compound; functional; remark; mass per unit volume [g cm⁻³]
amorphous Ta63C37 alloy; ML-DFT (r2SCAN); a learned potential made the glass; 13.96
a-TeO2-BaO-La2O3 (molar ratio 54.3:39.4:6.4); ML-r2SCAN+rVV10; a learned potential made the glass; 5.37
a-Ga2O3-ZnO-In2O3-SnO2 (molar ratio 22.5:38:18.3:21.1); ML-r2SCAN+rVV10; a learned potential made the glass; 6.05
a-Te83Sb12S5; ML-r2SCAN+rVV10; a learned potential made the glass; 5.71
a-Ge33Si25As21Sn21; ML-r2SCAN+rVV10; a learned potential made the glass; 5.14
amorphous Hf39Al34Mg27 oxide; ML-r2SCAN+rVV10; a learned potential made the glass; 6.20
a-SiO2-B2O3-MgO (molar ratio 71.5:21.2:7.3); ML-r2SCAN+rVV10; a learned potential made the glass; 2.12
amorphous Al70Pb30 oxide; ML-r2SCAN+rVV10; a learned potential made the glass; 5.12
a-As66Ge34; ML-r2SCAN+rVV10; a learned potential made the glass; 4.97
a-TiO2-La2O3 (molar ratio 69.3:30.7); ML-r2SCAN+rVV10; a learned potential made the glass; 5.22
a-SiO2-SnO2-B2O3 (molar ratio 49.5:45.3:5.3); ML-r2SCAN+rVV10; a learned potential made the glass; 3.95
a-B2O3-La2O3-Al2O3 (42 mol% La2O3 and 8 mol% Al2O3, balance B2O3); ML-r2SCAN+rVV10; a learned potential made the glass; 4.55
amorphous Fe72B16Y12 alloy; ML-DFT (r2SCAN); a learned potential made the glass; 6.68
a-SnO2-SiO2-WO3-In2O3 (molar ratio 51.3:40:6.2:2.6); ML-r2SCAN+rVV10; a learned potential made the glass; 4.79
amorphous Ga55Ge14Se31; ML-r2SCAN+rVV10; a learned potential made the glass; 5.09
amorphous Si58Ni22Ca20 oxide; ML-r2SCAN+rVV10; a learned potential made the glass; 2.88
a-In2O3-Ga2O3-SiO2 (molar ratio 72.7:9.1:18.2); ML-r2SCAN+rVV10; a learned potential made the glass; 6.32
a-SiO2-ZrO2 (33 mol% ZrO2, balance SiO2); ML-r2SCAN+rVV10; a learned potential made the glass; 3.14
amorphous Zn59Si26Cu15 oxide; ML-r2SCAN+rVV10; a learned potential made the glass; 4.51
amorphous Ti47Ca28Si18W7; ML-DFT (r2SCAN); a learned potential made the glass; 3.70
amorphous Ta62Ge25Ti13 oxide; ML-r2SCAN+rVV10; a learned potential made the glass; 6.28
amorphous Cu77Hf23; ML-DFT (r2SCAN); a learned potential made the glass; 10.77
amorphous Fe63B17Co14Ni6; ML-DFT (r2SCAN); a learned potential made the glass; 7.63
a-Y2O3-ZrO2-Ta2O5-Al2O3 (molar ratio 37.2:34.7:17.4:10.7); ML-r2SCAN+rVV10; a learned potential made the glass; 5.88
amorphous Hf53Al31Y16 oxynitride with 34% N; ML-r2SCAN+rVV10; a learned potential made the glass; 7.37
amorphous Fe63Al19Mo11Co7 alloy; ML-DFT (r2SCAN); a learned potential made the glass; 7.16
a-Si0.76Ca0.24O0.5N0.84; ML-r2SCAN+rVV10; a learned potential made the glass; 2.89
a-CaO-SiO2 (molar ratio 56:44); ML-r2SCAN+rVV10; a learned potential made the glass; 2.86
non-crystalline Al0.58Hf0.24Mg0.1Si0.08OxNy (N/(N+O) = 0.08); ML-r2SCAN+rVV10; a learned potential made the glass; 5.01
a-Nb2O5-SnO2 (molar ratio 88.7:11.3); ML-r2SCAN+rVV10; a learned potential made the glass; 4.23
amorphous Ni53Co28B19; ML-DFT (r2SCAN); a learned potential made the glass; 8.44
amorphous Al93Zn7 oxynitride with 64% N; ML-r2SCAN+rVV10; a learned potential made the glass; 3.21